Surrogate-model predictions for possibly hypothetical materials (not simulated directly).

## Cu3Au (111)/single-layer indium monoselenide
ML-r2SCAN+rVV10 with HSE06 band edges results
remark: this method failed a lab check
barrier height ΦBn: 0.28 eV

## monolayer ZrS2 on Rh(111)
ML-r2SCAN+rVV10 with HSE06 band edges results
remark: this method failed a lab check
barrier height ΦBn: 0.64 eV

## rhenium (10-10)/single-layer hafnium disulfide
ML-r2SCAN+rVV10 with HSE06 band edges results
remark: this method failed a lab check
barrier height ΦBn: 0.55 eV

## aluminum (111)/single-layer hafnium diselenide
ML-r2SCAN+rVV10 with HSE06 band edges results
remark: this method failed a lab check
barrier height ΦBn: 0.21 eV

## Ti2CCl2/single-layer gallium(II) sulfide
ML-r2SCAN+rVV10 with HSE06 band edges results
remark: this method failed a lab check
barrier height ΦBn: 1.10 eV

## iridium ditelluride/single-layer tungsten diselenide
ML-r2SCAN+rVV10 with HSE06 band edges results
remark: this method failed a lab check
barrier height ΦBn: 1.24 eV

## ruthenium (11-20)/single-layer gallium telluride
ML-r2SCAN+rVV10 with HSE06 band edges results
remark: this method failed a lab check
barrier height ΦBn: 0.88 eV

## copper (100)/single-layer arsenene
ML-r2SCAN+rVV10 with HSE06 band edges results
remark: this method failed a lab check
barrier height ΦBn: 0.70 eV

## titanium carbide (100)/single-layer MoSi2N4
ML-r2SCAN+rVV10 with HSE06 band edges results
remark: this method failed a lab check
barrier height ΦBn: 0.77 eV

## monolayer BiOI on NbN(100)
ML-r2SCAN+rVV10 with HSE06 band edges results
remark: this method failed a lab check
barrier height ΦBn: -0.77 eV

## monolayer PtSe2 on Zn(0001)
ML-r2SCAN+rVV10 with HSE06 band edges results
remark: this method failed a lab check
barrier height ΦBn: 0.61 eV

## platinum (111)/single-layer MoSi2N4
ML-r2SCAN+rVV10 with HSE06 band edges results
remark: this method failed a lab check
barrier height ΦBn: 1.39 eV